Approximate values from a learned model for possibly hypothetical materials (not first-principles results).

crystal & space group & case & functional & remark & result \\
\hline
Al$_{2}$Be$_{16}$In$_{2}$Rh$_{3}$Ru & P2/m, monoclinic & - & ML-DFT (r2SCAN) & - & E$_{f}$ -0.33 eV/atom \\
C30H48O2 & P-1 & (-121) surface, from the bulk band edges & ML-hybrid DFT (HSE06) & - & ionization potential (IP) 5.59 eV \\
49.1TiO$_{2}$–19.8Ta$_{2}$O$_{5}$–25.1GeO$_{2}$–6SiO$_{2}$ glass (mol%) & - & - & ML-r2SCAN+rVV10 & a learned potential made the glass & density ρ 5.23 g/cm^3 \\
Li1 N1 O3 & Pbcn, No. 60 & - & ML-DFT (r2SCAN) & - & high-frequency dielectric constant ε$_{∞}$ (r2SCAN) 2.44 \\
Ga$_{29}$Ge$_{6}$P$_{46}$W$_{19}$ glass & - & - & ML-r2SCAN+rVV10 & a learned potential made the glass & E-modulus 107 GPa \\
CsPrTe$_{2}$ & R-3m, rhombohedral & - & ML-r2SCAN, averaged at 300 K, over all directions & - & direction-averaged hole mass 0.59 m0 \\
Al$_{2}$BeO$_{6}$V & Pnma, orthorhombic & - & ML-r2SCAN+U & without LO-TO splitting & highest phonon wavenumber at q = 0 (without LO–TO splitting) 940 cm-1 \\
SiGe (Ge fraction 0.40625)/InAlAs (In fraction 0.125) heterostructure, strained to GaAs (001) & - & - & ML-HSE06 + spin-orbit coupling & this method failed a lab check & barrier height for electrons going from Si$_{0.59375}$Ge$_{0.40625}$ to In$_{0.125}$Al$_{0.875}$As 0.37 eV \\
MgP$_{2}$Sn & P-4m2, tetragonal & (110) face & an ML model of the study of adsorption in HSE06+D4 (starting from r2SCAN's structures) & - & E$_{ads}$(H) from HSE06+D4 -0.46 eV \\
BaPbPt & P4/nmm, tetragonal & (001) face & ML-DFT (r2SCAN) & - & γ$_{surf}$ 0.26 J m⁻² \\
AlAs0.25P0.75/Al0.3125Ga0.6875P on Al0.9375Ga0.0625As(001) & - & - & ML-HSE06 + spin-orbit coupling & this method failed a lab check & barrier height for holes going from AlAs$_{0.25}$P$_{0.75}$ to Al$_{0.3125}$Ga$_{0.6875}$P -0.32 eV \\
Ag2GaAlSe4 & I-4 & Al and Ga on each other's sites, charge: 0 & ML-r2SCAN+rVV10 & - & formation energy of a pair of neighbouring anti-site defects 0.05 eV \\
CdCu$_{2}$GeSe$_{4}$ & I-42m, tetragonal & N dopant on a Se site, in the growth regime where the defect forms most readily & ML-r2SCAN with HSE06 band edges & further charges may be stable & defect formation energy E^f for a mid-gap Fermi level 2.74 eV \\
ZrAuInGa & Pmmm & neutral In vacancy, In-rich & ML-DFT (r2SCAN) & - & E$_{f}$ 1.32 eV \\
Ba$_{2}$CrNSb$_{3}$V$_{3}$ & P-31m, trigonal & - & ML-DFT (r2SCAN) & - & bulk modulus B$_{0}$ 61 GPa \\
Zn2AgGa2 & C2/m & - & ML-DFT (r2SCAN) & - & bulk modulus B$_{0}$ 76 GPa \\
Cd$_{2}$SeTe(001) with a CaAl$_{2}$ overlayer & - & - & ML-DFT (r2SCAN) & - & interface energy per unit area -0.84 J m⁻² \\
68.4HfO$_{2}$–21.1La$_{2}$O$_{3}$–10.5Nb$_{2}$O$_{5}$ glass (mol%) & - & - & ML-r2SCAN+rVV10 & a learned potential made the glass & formation energy E$_{f}$ -3.62 eV/atom \\
N$_{2}$WZn & P6$_{3}$/mmc, hexagonal & Nb dopant on a W site & ML-r2SCAN with HSE06 band edges & further charges may be stable & (0/1-) charge transition level above the VBM 0.00 eV \\
Pd$_{4}$Sc$_{2}$Zn$_{3}$ & C2/m, monoclinic & - & ML-DFT (r2SCAN) & - & predicted band gap 0.00 eV \\
film of PbZrO$_{3}$(100) on ThOTe(001) & - & - & ML-r2SCAN+rVV10 with HSE06 band edges & - & barrier height for holes going from PbZrO$_{3}$ to ThOTe -0.36 eV \\
PtAl2 & Pnnm & (101) surface & ML-DFT (r2SCAN) & - & ΔE_H* (r2SCAN) -0.34 eV \\
amorphous As87Ti13 oxide & - & - & ML-DFT (r2SCAN) & a learned potential made the glass & predicted band gap including tail states 3.15 eV \\
K2NaBi3Se6O18 & Pc & - & ML-DFT (r2SCAN) & - & conduction-band effective mass 1.89 m0 \\
Al$_{20}$Ag$_{16}$Bi$_{29}$Se$_{35}$ glass & - & - & ML-DFT (r2SCAN) & a learned potential made the glass & static relative permittivity ε$_{r}$ 22.1 \\
Ca$_{8}$Mn$_{4}$O$_{21}$Ta$_{4}$Y$_{3}$ & P-1, triclinic & at 300 kelvin & ML-r2SCAN+U & - & lattice thermal conductivity κ$_{l}$ in the absence of isotopic disorder 4.0 W/mK \\
AlCuPY & P4/nmm, tetragonal & (101) face & an ML model of the study of adsorption in HSE06 (starting from r2SCAN's structures) & - & adsorption energy E$_{ads}$ of H at the HSE06 level -0.74 eV \\
film of MgCl$_{2}$(0001) on ScAlN$_{2}$(010) [wurtzite (10-10)], lattice match 2 & - & - & ML-r2SCAN+rVV10 with HSE06 band edges & - & barrier height for holes going from MgCl$_{2}$ to ScAlN$_{2}$ -4.73 eV \\
InGaAs (In fraction 0.375)/Al$_{0.625}$Ga$_{0.375}$As$_{0.4375}$Sb$_{0.5625}$ heterostructure, strained to InP (001) & - & - & ML-HSE06 + spin-orbit coupling & this method failed a lab check & barrier height for electrons going from In$_{0.375}$Ga$_{0.625}$As to Al$_{0.625}$Ga$_{0.375}$As$_{0.4375}$Sb$_{0.5625}$ 1.03 eV \\
BaGeSe$_{4}$Zn & I-4, tetragonal & - & ML-DFT (r2SCAN) & - & E$_{f}$ -1.07 eV/atom \\
amorphous Ga68Sn32 oxide & - & - & ML-r2SCAN with HSE06's shift & a learned potential made the glass; this method failed a lab check & predicted optical band gap (Tauc) 2.75 eV \\
NbN(100)/monolayer antimonene junction & - & - & ML-r2SCAN+rVV10 with HSE06 band edges & this method failed a lab check & E$_{c}$ − E$_{F}$ at the interface 0.53 eV \\